actinium copper lead iodide (Ac₄Cu₃Pb₂I₁₀) (space group P2₁/c, no. 14) by ML-hybrid DFT (HSE06) => predicted bandgap energy 1.7 eV
tetragonal ZrO₂(100) contacted by orthorhombic Y₃Ge₄(001), lattice match 2 by ML-r²SCAN+rVV10 with HSE06 band edges (remark: this method failed a lab check) => φBn 1.2 eV
HgSr2O3 (space group Fdd2) by ML-DFT (r2SCAN) => bulk modulus 78 GPa
LiNa₃AsPO₇ (space group Pm, no. 6) by ML-DFT (r2SCAN) => optical permittivity ε_opt 2.4